Provenance: each value below was estimated by a machine-learned model emulating the named method, and none was calculated or measured. Some random noise has been added.

Method: estimated HSE06; property: pair binding strength (energy by which the neutral pair lies below its separate neutral constituents); structure: the first-neighbour pair formed by N on a host lattice site and the Sn-on-Ge substitution in germanium; value: about 0.9 eV.
Estimated HSE06 puts the neutral-state binding energy for the Co interstitial in the first coordination shell of the Au interstitial in bixbyite In2O3 at 1.6 eV.
Turning to the TeBeV complex in Ge (remark: all defects neutral), the estimated HSE06 overall binding energy amounts to 3.3 eV.
According to estimated r2SCAN, the work of separation after relaxation for an interface holding a sheet density of 1.4e15 Mg atoms per cm² between TiAl(101) and TaN-ended ε-Fe2N-type Ta2N(11-21) (remark: not checked against measurements) equals about 1.2 J/m².
For the 1NN complex of Au on a host lattice site with the Y_Ge substitutional defect in germanium, we find the estimated HSE06 binding energy (neutral pair relative to its separate neutral parts, positive if bound) to be 1.3 eV.
We consider corundum-type Ga2O3(11-20) coated with Rh(001), with 9.1e14 Cl atoms per square centimetre at the boundary (remark: this method failed a lab check: a work of adhesion's change between two substrates), for which the estimated r2SCAN+rVV10 work of separation (relaxed, with the impurity staying on whichever surface gives the lower energy) is 0.3 J/m2.
We consider an interstitial Mn atom attached to a dopant-vacancy complex of composition SnV in Si (Fd-3m) (remark: all defects neutral), for which the estimated HSE06 stepwise interstitial binding energy is 2.7 eV.
When the Ta(110)/rock salt-type MgO(110) stack with F at a coverage of 1/4 ML between the layers (remark: not checked against measurements) is treated with estimated r2SCAN, the relaxed work of separation is about 1.6 J/m2.
The estimated r2SCAN+rVV10 data give the relaxed work of adhesion for an overlayer of Cu3Au(111) on TiO2(110) (rutile structure) with N at 7.3 atoms per nm² at the buried interface (remark: this method failed a lab check: a work of adhesion's change between two substrates) as 0.4 J/m².
In the case of the Pt_Si substitutional defect adjacent to a single B atom replacing Si in SiO2 (P3221), the neutral-pair binding energy from estimated HSE06 is about 2.72 eV.
Turning to the nearest-neighbour configuration of one B atom in place of a host Si atom and the Zn interstitial in SiGe (remark: all defects neutral), the estimated HSE06 defect-pair binding energy amounts to about 1.64 eV.
As for Ge (Fd-3m) containing one Na atom in an interstitial position and interstitial Ti as nearest neighbours (remark: all defects neutral), the binding energy with estimated HSE06 comes out at 1.0 eV.
The defect binding energy (pair and separate parts all uncharged, positive means bound) obtained with estimated HSE06 for B substituting for Zn directly beside interstitial Na in zinc-blende ZnSe is 0.65 eV.
When one vanadium atom in an interstitial position at the interface that Si(110) forms with VSi2 (CrSi2 type) (remark: an idealized interface) is treated with estimated r2SCAN, the energy of segregation (dopant at the optimal interface site minus dopant in the semiconductor) is -2.86 eV.
